* MgAlO(AsO4) in C2/c: ML-r2SCAN shifted to the HSE06 gap refractive index n in the crystallographic c direction at λ = 589 nm 1.76